Estimates, from a fitted model

Columns: ML-estimated band gap [eV]; ML-estimated thermal conductivity [W/mK]; ML-estimated bulk modulus B [gigapascals]; ML-estimated volume per atom [Å³]; ML-estimated electronic dielectric constant
AsPRh | 0.97, 18.8, 170, 15.99, 20.9
Mg4P2Cl3 | 2.79, 2.59, 43, 20.9, 4.57
Zn$_{0.05}$Ni$_{0.95}$CO$_3$ | 4.21, 6.2, 130, 9.08, 3.39
CdSe$_{0.98}$Te$_{0.02}$ (#186) | 1.72, 4.46, 53, 28.2, 6.1
In$_{0.86}$Ga$_{0.14}$As (#216) | 0.49, 7.9, 61, 27.1, 12.2
Sm$_{0.96}$Nd$_{0.04}$O$_3$H$_3$ | 5.46, 2.24, 70, 9.23, 3.31
Ba0.4Sr0.6NaGaSe3 | 2.69, 0.75, 32, 27.1, 5.1
K$_4$Zr$_3$Se$_{14.97}$S$_{0.03}$ | 1.85, 1.06, 24, 28.0, 6.6
CeErClO$_3$ | 3.06, 4.42, 100, 15.81, 4.22
Be$_{0.2}$Hg$_{0.8}$Br$_2$ | 3.04, 0.399, 13, 32.2, 3.89
TiPbSe$_3$ | 0.44, 0.62, 35, 24.6, 13.1
MnVH$_6$C$_3$NO$_3$ (#14) | 3.23, 2.16, 35, 10.43, 3.04
Zn0.85Hg0.15Te | 1.52, 1.95, 48, 28.7, 7.9
Cs$_2$ZrBr$_2$Cl$_4$ | 4.05, 0.56, 13, 32.8, 3.02
LiAgO | 2.23, 2.94, 61, 13.66, 4.58
KH$_3$Te$_2$O$_6$ | 4.14, 1.20, 24, 13.77, 3.29
Cs$_{0.6}$Rb$_{0.4}$EuBr$_3$ | 2.91, 0.69, 17, 39.6, 2.77
CdH$_2$C$_2$IN$_3$O | 3.88, 1.25, 17, 15.28, 3.30
K$_2$SiP$_2$ (#72) | 1.97, 2.41, 25, 27.1, 5.3
Eu$_9$Ag$_2$B$_6$W$_2$O$_{25}$ | 1.92, 2.15, 100, 12.89, 4.09
LuIO3 (R-3) | 3.22, 2.24, 71, 16.19, 4.04
Lu$_3$TaNb$_2$PbO$_{13}$ | 3.71, 1.36, 150, 12.57, 4.90
Ba$_2$O$_2$S$_3$Sb$_2$ | 2.40, 1.13, 34, 24.5, 6.2
RbCl$_{0.8}$Br$_{0.2}$ | 7.70, 1.99, 16, 36.9, 2.23